| formula | space group | system | theory | ionization potential [eV] |
|---|---|---|---|---|
| tetragonal HgZnGe2P4 | #82 | (100) facet, from the bulk band edges | ML-HSE | 5.50 |
| hemusite (Cu6SnMoS8) | - | (110) facet, from the bulk band edges | ML-HSE | 5.61 |
| Ge5Se4S | Pnma | (011) surface, from the bulk band edges | ML-r2SCAN+rVV10 | 5.05 |
| orthorhombic Sr2RaZrS5 | #36 | (110) facet, from the bulk band edges | ML-r²SCAN | 5.27 |